Surrogate-model predictions

1. beta-SiC, Al_C–Pd_C complex: estimated HSE06 hybrid DFT binding energy Eb (neutral defects, energy released on pairing) 1.14 eV
2. HfO₂ (#29), Beᵢ–Nᵢ complex: surrogate HSE06 hybrid DFT binding energy Eb (Beᵢ⁺² + Nᵢ⁻¹ → (Beᵢ–Nᵢ)⁺¹, energy released on pairing) 1.07 eV